Compound	Symmetry	Method	Calculated density [g/cm3]
PdHgCd7Zn7S16	P1	ML-r²SCAN	4.8